Surrogate-model predictions

surrogate r2SCAN+rVV10 run on hexagonal MoN(11-20) grown on tetragonal TiSb2(112) finished: W_sep = 2.66 J m⁻²
surrogate r2SCAN+rVV10 run on hexagonal Mg(10-10) grown on hexagonal LaCu2(10-11) finished: W_sep = 1.76 J m⁻²
surrogate r2SCAN+rVV10 run on rock-salt NdS(100) grown on bcc Li(100) finished: W_sep = 0.84 J m⁻²
surrogate r2SCAN+rVV10 run on orthorhombic Pd7Se4(010) grown on rutile IrO2(101) finished: W_sep = 1.62 J m⁻²
surrogate r2SCAN+rVV10 run on rhombohedral Al4C3(0001) grown on cubic BeS(111)B finished: W_sep = 1.7 J m⁻²
surrogate r2SCAN+rVV10 run on Fm-3m PbSe(110) on Fm-3m CaF2(110) finished: W_sep = 0.4 J m⁻²
surrogate r2SCAN+rVV10 run on β′-NbRu(110) grown on tetragonal MnIr(110) finished: W_sep = 4.8 J m⁻²
surrogate r2SCAN+rVV10 run on R-3m RbSmS2(10-14) on Fddd RuAl2(001) finished: W_sep = 1.12 J m⁻²